None of the values below was calculated or measured; each is a machine-learned estimate of what the named method would yield. Some random noise has been added.

Note on In at a site normally held by Si at the silicon(111) face beneath a layer of lanthanum (remark: an idealized interface): interface segregation energy (lowest-energy interface site minus semiconductor bulk site) with ML-predicted r2SCAN is -1.1 eV.
The ML-predicted r2SCAN data give the best-site segregation energy for interstitial Cr at the junction of Mo3Ge (A15) and germanium(111) (remark: an idealized interface) as about -2.83 eV.
With the ML-predicted HSE06 functional, the Eb for neutral defects (energy cost of separating the pair) for As on Al's site next to Mn on La's site in rhombohedral LaAlO3 (R-3c) works out to 1.43 eV.
Question: For the zirconium–arsenic complex (Zrᵢ–As_{N}) in c-boron nitride, what is the E_bind (> 0 is attractive) for neutral pair from neutral constituents in ML-predicted HSE06? Answer: -0.1 eV.
The binding energy of the complex (neutral pair from neutral constituents, positive if bound) obtained with ML-predicted HSE06 for a copper–silver defect pair (Cu_i–Ag_i) in zinc-blende Si0.5Ge0.5 (alloy in an ordered configuration) is 0.42 eV.
ML-predicted r2SCAN interface segregation energy (referenced to the dopant inside the semiconductor, negative if the best interface site attracts it) for a substitutional Bi atom in the interfacial region of nickel germanide/silicon(001) (remark: an idealized interface): about -0.80 eV.
The ML-predicted r2SCAN+rVV10 prediction for the relaxed film-substrate work of separation of the silver(111)/pentatitanium trisilicide (10-10) interface with 1.3e15 N atoms per square centimetre (remark: this method has passed no lab check, and failed one on pairs that react) is about 1.0 J/m^2.
ML-predicted r2SCAN+rVV10 predicts the relaxed work of separation (impurity left on the energetically preferred surface) for copper(001)/VSi-terminated trivanadium silicide (001) with O at 2.3 atoms per nm² between film and substrate (remark: this method has passed no lab check, and failed one on pairs that react) to be 2.97 J/m^2.
For vanadium on Ge's site next to interstitial Hf in zinc-blende SiGe (F-43m, an ordered alloy), the binding energy of the complex (neutral defects, energy released on pairing) expected from ML-predicted HSE06 is 1.8 eV.
Applied to the interface between nickel monoaluminide (110) and Y-terminated yttrium diboride (0001) containing 9.6e14 atoms/cm² of F (remark: this method has passed no lab check, and failed one on pairs that react), ML-predicted r2SCAN+rVV10 gives the work of adhesion (energy per area to part the interface into relaxed surfaces, leaving the impurity where the energy is lower) as about 0.4 J/m^2.
Next is Mo on B's site next to Sb on As's site in cubic BAs (F-43m), where ML-predicted HSE06 puts the Eb (neutral defects, isolated defects minus complex) at 0.6 eV.
For the bulk-to-interface transfer energy (dopant energy at the best interface site minus that in the semiconductor) of Li at an interstitial site located at the silicon(111)/niobium digermanide (CrSi2 type) boundary (remark: an idealized interface), ML-predicted r2SCAN yields -0.9 eV.
The interstitial-to-cluster binding energy that ML-predicted HSE06 assigns to one Fe atom in an interstitial position trapped by a vacancy with three Se on neighbouring lattice sites in α-Ge (remark: all defects neutral) is 2.31 eV.
